Surrogate-model predictions for known or invented materials (not first-principles results)

formula & theory & remark & static k value \\
\hline
a-Si$_{88}$C$_{12}$ (density 2.255 g/cm³) & ML-DFT (r2SCAN) & a learned potential made the glass & 17.2 \\
a-(ZrO$_2$)$_{0.447}$(TiO$_2$)$_{0.436}$(La$_2$O$_3$)$_{0.117}$ & ML-DFT (r2SCAN) & a learned potential made the glass & 25.3 \\
amorphous Ta55Mg45 oxide & ML-DFT (r2SCAN) & a learned potential made the glass & 15.5 \\
a-Si$_{92}$N$_8$ (density 2.475 g/cm³) & ML-DFT (r2SCAN) & a learned potential made the glass & 17.6 \\
amorphous Si68Al19La13 oxynitride with 24% N & ML-DFT (r2SCAN) & a learned potential made the glass & 8.5 \\
amorphous Ti52Sn39Si5Nb4 oxide & ML-DFT (r2SCAN) & a learned potential made the glass & 19.7 \\
a-C$_{51}$B$_{21}$N$_{17}$Si$_{11}$ (density 2.934 g/cm³) & ML-DFT (r2SCAN) & a learned potential made the glass & 12.0 \\
amorphous Zr41B34Al25 at 2.847 g/cm³ & ML-DFT (r2SCAN) & a learned potential made the glass & 17.5 \\
amorphous Al52Si42P6 oxide & ML-DFT (r2SCAN) & a learned potential made the glass & 5.62 \\
a-(Lu$_2$O$_3$)$_{0.31}$(La$_2$O$_3$)$_{0.278}$(BaO)$_{0.413}$ & ML-DFT (r2SCAN) & a learned potential made the glass & 18.5 \\
a-Ge$_{17}$Si$_{32}$As$_{16}$Te$_{35}$ (at.%) & ML-DFT (r2SCAN) & a learned potential made the glass & 16.3 \\
a-In$_{30}$Zr$_{27}$Te$_{43}$ (at.%) & ML-DFT (r2SCAN) & a learned potential made the glass & 25.4 \\